Ti8WBi2 in C2/m, (001) surface
functional: ML-r2SCAN
surface formation energy: 1.2 J m-2

BiMo6Se8 in R-3, (11-23) surface plane
functional: ML-r2SCAN
surface formation energy: 0.4 J m-2

Fe3VO7 in Cmcm, (110) surface plane
functional: ML-r2SCAN
surface formation energy: 0.7 J m-2

Mg2TaN3 in Cmc21, (100) surface
functional: ML-r2SCAN
surface formation energy: 1.4 J m-2

SnTeO4F2 in Pbcn, (001) surface plane
functional: ML-r2SCAN
surface formation energy: 0.8 J m-2

Sr2Ca3Sb9Pd6 in C2/m, (001) surface plane
functional: ML-r2SCAN
surface formation energy: 0.6 J m-2

TiGe7O16 in P2, (010) surface plane
functional: ML-r2SCAN+rVV10
surface formation energy: 1.2 J m-2

SrThAs2 in R-3m, (10-17) surface plane
functional: ML-r2SCAN+rVV10
surface formation energy: 1.0 J m-2

HfMn3Ga3Cu3S11 in Cm, (221) surface plane
functional: ML-r2SCAN
surface formation energy: 0.5 J m-2

Co3PdF8 in P2, (021) surface plane
functional: ML-r2SCAN+U
surface formation energy: 0.7 J m-2

TaFeMn in P-62m, (10-10) surface plane
functional: ML-r2SCAN
surface formation energy: 2.8 J m-2

TiSe3O8 in P63mc, (11-20) surface
functional: ML-r2SCAN+rVV10
surface formation energy: 0.6 J m-2